Approximate values from a learned model.

| formula | symmetry | case | functional | remark | result |
|---|---|---|---|---|---|
| amorphous AsPSe (atomic ratio As:P:Se = 26:38:36) | - | - | ML-r2SCAN+rVV10 | a learned potential made the glass | E 19 GPa |
| amorphous Ge31Te47S22 | - | - | ML-DFT (r2SCAN) | a learned potential made the glass | static dielectric constant 18 |
| InMg3K2S8 | I-43m | - | ML-DFT (r2SCAN) | - | estimated bandgap energy 0.0 eV |
| amorphous Zr31.7Mg4.9La4.1O29.7N29.7 | - | - | ML-r2SCAN+rVV10 | a learned potential made the glass | density (d) 5.4 g cm⁻³ |
| ZrO2/Tc3Ta interface, with 7 O/nm² at the interface | - | - | ML-DFT (r2SCAN) | a learned potential made the glass; this method failed a lab check | effective work function of the metal on the dielectric 4.6 eV |
| β-Ga2O3 (010) covered by Y3Ge5 | - | - | ML-DFT (r2SCAN) | - | energy per unit interface area -1.2 J m-2 |
| C6H11NO2 | Pc | - | ML-DD-RSH-CAM with spin-orbit coupling | - | estimated bandgap energy 9.4 eV |
| amorphous Ti66Ta34 oxide | - | - | ML-r2SCAN+rVV10 | a learned potential made the glass | E 108 GPa |
| Re (0001) bonded to WB (110) (α-MoB type) | - | - | ML-r2SCAN+rVV10 | this method failed a lab check | work of separation W_sep 4.8 J m-2 |
| Pt3Zn on AlN(000-1) | - | - | ML-r2SCAN with HSE06 band edges | this method failed a lab check | barrier height Φ_Bn 3.5 eV |
| SrNb2CN2 | P63/mmc | (10-10) surface | ML-RPBE | - | RPBE ΔE_ads(*N) -0.4 eV |
| Pm-3m ThRh3(100) on Fd-3m MgAl2O4(100) | - | - | ML-r2SCAN+rVV10 | this method failed a lab check | work of separation W_sep 2.5 J m-2 |